SnHgLi2TeSe3 in Cm / ML-HSE06 with spin-orbit coupling where it matters, averaged at 300 K, over all directions / avg. m_h* at the HSE06 level 0.61 m₀
PtNiMg2Ca8 in P422 / ML-r²SCAN / estimated energy band gap 0.00 eV
SnTiAu2 in P4/mmm / ML-r²SCAN / enthalpy of formation -0.27 eV/atom
CsSe3Br2 in P-1 / ML-r²SCAN+rVV10 / B_0 13.3 GPa